Machine-learning estimates for known or invented materials (not first-principles results)

ML-r²SCAN gives one germanium and one titanium atom with their lattice sites swapped in zirconium titanium germanide (Zr5Ti5Ge6) (space group Amm2, orthorhombic) (charge: 0) an energy cost of swapping two nearby atoms of 3.1 eV.
ML-r²SCAN gives one scandium and one arsenic atom with their lattice sites swapped in Zn2ScAsO6 (space group C2/c, monoclinic) (charge: 0) an energy cost of swapping two nearby atoms of 1.2 eV.
ML-r²SCAN gives Sn and Ca on each other's sites in CaAlSn2 (space group I4/mmm) (charge: 0) an energy cost of swapping two nearby atoms of 1.6 eV.
ML-r²SCAN predicts that Sn and Ir on each other's sites in IrSn2 (space group Fddd) (charge: 0) has an energy cost of swapping two nearby atoms of 2.6 eV.
ML-r²SCAN predicts that C and Y on each other's sites in YFeC (space group P42/mmc) (charge: 0) has an energy cost of swapping two nearby atoms of 8.6 eV.
ML-r²SCAN gives one nickel and one selenium atom with their lattice sites swapped in nickel chromium selenide (Ni2CrSe6) (space group P-1, triclinic) (charge: 0) an energy cost of swapping two nearby atoms of 2.0 eV.
ML-r²SCAN predicts that one copper and one gold atom with their lattice sites swapped in Cu17Au2 intermetallic (space group R-3m, rhombohedral) (charge: 0) has an energy cost of swapping two nearby atoms of 0.0 eV.
ML-r²SCAN predicts that one platinum and one silicon atom with their lattice sites swapped in platinum silicide (Pt3Si) (space group P4/mbm, tetragonal) (charge: 0) has an energy cost of swapping two nearby atoms of 2.2 eV.
ML-r²SCAN predicts that one manganese and one silicon atom with their lattice sites swapped in cobalt manganese silicide (Co2MnSi) (space group Imm2, orthorhombic) (charge: 0) has an energy cost of swapping two nearby atoms of 0.8 eV.
ML-r²SCAN+U gives Ga and In on each other's sites in Ca2InGaS5 (space group Ima2) (charge: 0) an energy cost of swapping two nearby atoms of 0.9 eV.
ML-r²SCAN+rVV10 gives Bi and Pd on each other's sites in La2PdBi (space group Pnma) (charge: 0) an energy cost of swapping two nearby atoms of 1.7 eV.
ML-r²SCAN predicts that one iridium and one yttrium atom with their lattice sites swapped in Ca3Y2Cd3Ir4O18 (space group C2, monoclinic) (charge: 0) has an energy cost of swapping two nearby atoms of 2.1 eV.
ML-r²SCAN+rVV10 gives one strontium and one indium atom with their lattice sites swapped in Sr4In2Te2S5 (space group P4/mbm, tetragonal) (charge: 0) an energy cost of swapping two nearby atoms of 2.9 eV.
ML-r²SCAN predicts that one nickel and one germanium atom with their lattice sites swapped in Hf2Ge3Ni (space group R-3m, rhombohedral) (charge: 0) has an energy cost of swapping two nearby atoms of 1.3 eV.
ML-r²SCAN gives one magnesium and one titanium atom with their lattice sites swapped in magnesium aluminum titanium nitride (MgAl2TiN4) (space group Pmn2_1, orthorhombic) (charge: 0) an energy cost of swapping two nearby atoms of 1.2 eV.
ML-r²SCAN predicts that In and Pt on each other's sites in Pt3In5 (space group R-3m) (charge: 0) has an energy cost of swapping two nearby atoms of 1.8 eV.